Surrogate-model predictions

Crystal  Functional  Remark  W_sep [J/m^2]
ScPtSb(110) covered by K2Pt(110)  surrogate r2SCAN+rVV10  -  1.3
P6/mmm SrPd5(0001) on R-3m Sr3P2O8(0001)  surrogate r2SCAN+rVV10  this method failed a lab check: work of separation  1.2
Nb3Au(111) covered by ScSi(010)  surrogate r2SCAN+rVV10  -  3
Fm-3m Ca(110) on Fm-3m Li2Te(111)  surrogate r2SCAN+rVV10  this method failed a lab check: work of separation  0.6
Co2B(101) covered by Ir2Si(001)  surrogate r2SCAN+rVV10  -  4.1
ZnTe(100) covered by TaRu(110)  surrogate r2SCAN+rVV10  this method failed a lab check: work of separation  1.7
Pm-3m Pd3Sn(100) on C2/m CuAl(10-1)  surrogate r2SCAN+rVV10  -  4
KLaO2(0001) covered by Cu(110)  surrogate r2SCAN+rVV10  this method failed a lab check: work of separation  0.5
MgPd(100) covered by Ti2C(111)  surrogate r2SCAN+rVV10  -  4.2
Fd-3m C(111) on R-3m Bi2Te3(0001)  surrogate r2SCAN+rVV10  -  1
V5Si3(100) covered by ZrN(100)  surrogate r2SCAN+rVV10  -  4.8
NiB(111) covered by Pt2Si(100)  surrogate r2SCAN+rVV10  -  2.8
TiC(100) covered by W2C(010)  surrogate r2SCAN+rVV10  -  3.7
P63/mmc Lu(10-10) on Cmcm Hf3AlN(001)  surrogate r2SCAN+rVV10  -  3.1
MgSiN2(010) covered by ScNbO4(110)  surrogate r2SCAN+rVV10  -  1.9
TiTe2(0001) covered by Sc5Ge3(10-11)  surrogate r2SCAN+rVV10  -  1.3